non-crystalline Si₅As₁₅Sb₁₅S₆₅ (at.%) was studied in an ML model of a learned potential, where its volumetric mass density equals 3.10 g cm⁻³. Within ML-r2SCAN, amorphous Si68Y25Ti7 oxide (remark: a learned potential made the glass) is found to have a ΔEf of -3.14 eV atom⁻¹. pyrochlore mercury pyroantimonate was studied in ML-HSE06, where its estimated band gap equals 1.22 eV. As₂K₂O₇Sn [P2₁/c, monoclinic] was studied in ML-r2SCAN, where its average electron effective mass equals 1.29 m_0. PdSe₅Ta [Pnma, orthorhombic] was studied in ML-r2SCAN+rVV10, where its B0 equals 38.0 GPa. C₁₄F₈S₄ [P2₁/c, monoclinic] was studied in ML-HSE06, on the structure from r2SCAN, where its ε∞ (HSE06) equals 3.15. Within ML-r2SCAN+rVV10 with HSE06 band edges, tetragonal InGaP₂(112) [zincblende (110)] with an orthorhombic perovskite YScO₃(100) overlayer is found to have a valence band offset Ev(YScO₃) − Ev(InGaP₂) of -2.67 eV. Within ML-r2SCAN+rVV10, non-crystalline In₁₁Te₃₅Se₅₄ (at.%) (remark: a learned potential made the glass) is found to have an elastic modulus (E) of 19.9 GPa. Within ML-r2SCAN, the (30-1) surface of Mg16Ti7GeO32 [C2] is found to have a surface energy σ of 1.32 J m⁻². non-crystalline Ag₁₆Ge₅₃S₃₁ (at.%) was studied in ML-r2SCAN (remark: a learned potential made the glass), where its DC dielectric constant equals 25.1. the Ni(111)–HfN(001) (rock salt structure) interface was studied in ML-r2SCAN+rVV10 (remark: this method failed a lab check), where its ideal work of separation equals 3.69 J m⁻². Within ML-r2SCAN with HSE06 band edges, the LaPt₂–GaN(101̄0) interface (remark: this method failed a lab check) is found to have a Schottky barrier height for electrons of 1.47 eV.